Learned estimates of DFT results for possibly hypothetical materials (not first-principles results).

Calculations on Ti<sub>2</sub>VGa intermetallic (space group Fm-3m) with ML-r2SCAN meta-GGA yield a Poisson's ratio of 0.30.
Calculations on AlSr<sub>6</sub>Te<sub>2</sub>O<sub>12</sub> (space group C2/m) with ML-r2SCAN meta-GGA yield a Poisson's ratio of 0.28.
Calculations on NiCoP<sub>2</sub>O<sub>8</sub> (space group R-3) with ML-r2SCAN+U yield a Poisson's ratio of 0.19.
With ML-r2SCAN meta-GGA, we obtain for MgTaCr2 (space group Fm-3m) a Poisson's ratio of 0.24.
Calculations on lead silver gallium fluoride (PbAgGaF<sub>6</sub>) (space group P-31c) with ML-r2SCAN meta-GGA yield a Poisson's ratio of 0.39.
With ML-r2SCAN meta-GGA, we obtain for MgP2 (space group C2/c) a Poisson's ratio of 0.29.
Calculations on Ni<sub>2</sub>Cu<sub>4</sub>Ga<sub>6</sub>SrGe<sub>2</sub> (space group Cmm2) with ML-r2SCAN meta-GGA yield a Poisson's ratio of 0.29.
With ML-r2SCAN+rVV10, we obtain for PtSeO (space group Cc) a Poisson's ratio of 0.27.
Calculations on ScRh<sub>3</sub>Pt<sub>2</sub> intermetallic (space group P-3m1) with ML-r2SCAN meta-GGA yield a Poisson's ratio of 0.31.
With ML-r2SCAN meta-GGA, we obtain for Ni2AgGa (space group Fm-3m) a Poisson's ratio of 0.39.
With ML-r2SCAN meta-GGA, we obtain for SrAuSn2 (space group P21/m) a Poisson's ratio of 0.32.
Calculations on strontium palladium niobium oxide (Sr<sub>3</sub>Pd<sub>2</sub>NbO<sub>9</sub>) (space group P-3m1) with ML-r2SCAN+U yield a Poisson's ratio of 0.32.
With ML-r2SCAN+U, we obtain for Mg7V2In2O13 (space group C2/m) a Poisson's ratio of 0.27.
Calculations on V<sub>3</sub>Pb<sub>2</sub> intermetallic (space group P4/mbm) with ML-r2SCAN meta-GGA yield a Poisson's ratio of 0.25.
With ML-r2SCAN meta-GGA, we obtain for indium zinc silicide (In<sub>2</sub>ZnSi) (space group Pbam) a Poisson's ratio of 0.35.
With ML-r2SCAN meta-GGA, we obtain for Zr4PdAg3 (space group P4/mmm) a Poisson's ratio of 0.37.
With ML-r2SCAN meta-GGA, we obtain for iron cobalt rhodium carbide (Fe<sub>5</sub>Co<sub>6</sub>Rh<sub>3</sub>C) (space group P4/mmm) a Poisson's ratio of 0.31.
Calculations on magnesium cadmium mercury sulfide (Mg<sub>2</sub>CdHg<sub>9</sub>S<sub>12</sub>) (space group P-4m2) with ML-r2SCAN meta-GGA yield a Poisson's ratio of 0.39.
With ML-r2SCAN meta-GGA, we obtain for YScRu<sub>2</sub>Ga intermetallic (space group Imm2) a Poisson's ratio of 0.36.
With ML-r2SCAN meta-GGA, we obtain for Sc<sub>4</sub>Ti<sub>3</sub>Ga intermetallic (space group R-3m) a Poisson's ratio of 0.26.
Calculations on Sn<sub>3</sub>GeBi (space group Cmcm) with ML-r2SCAN+rVV10 yield a Poisson's ratio of 0.33.
Calculations on Co<sub>2</sub>SrOS<sub>2</sub> (space group Pmmn) with ML-r2SCAN meta-GGA yield a Poisson's ratio of 0.29.
With ML-r2SCAN meta-GGA, we obtain for rhenium manganese germanide (ReMnGe<sub>2</sub>) (space group Pmc2<sub>1</sub>) a Poisson's ratio of 0.24.
Calculations on potassium sodium vanadium oxide (K<sub>2</sub>Na<sub>3</sub>V<sub>3</sub>O<sub>10</sub>) (space group C2/c) with ML-r2SCAN meta-GGA yield a Poisson's ratio of 0.28.